Learned estimates of DFT results for real and hypothetical materials (not first-principles results)

ML-HSE run on Bi2SrO4 (space group #5), strontium on the bismuth site (Sr_Bi) (remark: further charges may be stable) finished: trap level E_t − E_v (0/-) = 0.90 eV
ML-r2SCAN+rVV10 run on 1L-SnS2 in contact with Td-MoTe2 finished: energy per unit area to separate the interface into unrelaxed slabs = 0.24 J m-2
ML-r²SCAN run on Sn2Ga3 (space group #59) finished: plasma energy = 8.33 eV
ML-HSE run on RhGaSn3O6 (space group #15) finished: ion-clamped dielectric constant = 5.88
ML-r²SCAN run on TaInTl2S5 (space group #87) finished: shear modulus μ = 15.0 GPa
ML-r²SCAN run on Y4ZrRh5 (space group P4/mmm), (112) surface finished: workfunction = 3.40 eV
ML-HSE run on perovskite lanthanum rhodium oxide, substitutional bismuth impurity at the oxygen site (Bi_O) (remark: further charges may be stable) finished: trap level E_t − E_v (+/0) = 0.88 eV
ML-r²SCAN run on Ti15PtO32 (space group #5), evaluated at temperature T = 300 K finished: lattice thermal conductivity κ_pure of isotopically pure material = 3.6 W m-1 K-1
ML-HSE run on gudmundite (FeSbS) finished: ion-clamped dielectric constant = 18.8
ML-HSE06 on a learned potential's paths run on rubidium aluminate (RbAlO2) (space group #64), migration of the rubidium vacancy, ion charge: 3, path: the easiest finished: E_m = 0.67 eV
ML-HSE run on manganese(II) metasilicate (MnSiO3) (space group #2), (20-1) surface plane, from the bulk band edges finished: ionization potential = 6.85 eV
ML-r2SCAN+U run on MgMnFe4O8 (space group R3m) finished: average electron effective mass = 2.00 mₑ
ML-r2SCAN with HSE06 band edges run on AuCu3/β-Ga2O3(001) Schottky contact (remark: this method failed a lab check) finished: Schottky barrier Φ_n = 1.34 eV
ML-r2SCAN with HSE06 band edges run on LiSi3BO8 (space group #2), silicon vacancy (V_Si) (remark: further charges may be stable) finished: trap level E_t − E_v (0/-) = 2.80 eV
ML-r²SCAN run on RuGa/In2AsP(110) Schottky contact finished: interfacial energy γ = 0.70 J m-2
ML-r2SCAN+rVV10 run on La8Sb3AsTe4 (space group #47) finished: orientation-averaged linear expansion coefficient α(300 K) = 10.2 ppm/°C